Surrogate-model predictions

- baddeleyite (zirconia), complex of a Ta dopant on a Zr site and a Nb dopant on a Zr site: surrogate HSE binding energy of the complex (> 0 is attractive) for Fermi level at the host's own trapped hole's level -0.1 eV
- α-SnO [P4/nmm], N on O's site next to Nb on Sn's site: ML-HSE binding energy of the complex (> 0 is attractive) for N(O)^{-1} + Nb(Sn)^{+1} ⇌ (N(O)–Nb(Sn))^{0} 0.45 eV